{"compound": "CuZn2(PO4)2", "space_group": "P-1", "method": "ML-r²SCAN", "optical dielectric constant calculated with r2SCAN": 3.25}
{"compound": "Ag2VO2(PO4)", "space_group": "P-1", "method": "ML-r²SCAN", "optical dielectric constant calculated with r2SCAN": 4.52}
{"compound": "CoZnSrTe₂F₂", "space_group": "Ibca", "method": "ML-r2SCAN+U and HSE06", "electronic contribution to the dielectric constant": 5.65}
{"compound": "Mo₂V₂BrCl₅O₅", "space_group": "P1̄", "method": "ML-r2SCAN+U and HSE06", "electronic contribution to the dielectric constant": 4.61}
{"compound": "AlFeF₆", "space_group": "P3̄1c", "method": "ML-HSE", "electronic contribution to the dielectric constant": 2.26}
{"compound": "W(PO4)2", "space_group": "P-3m1", "method": "ML-r²SCAN", "optical dielectric constant calculated with r2SCAN": 3.61}
{"compound": "V4In3BiO16", "space_group": "P-6m2", "method": "ML-r²SCAN", "electronic contribution to the dielectric constant": 4.40}
{"compound": "HfTePAuO₇", "space_group": "Cc", "method": "ML-HSE", "electronic contribution to the dielectric constant": 3.60}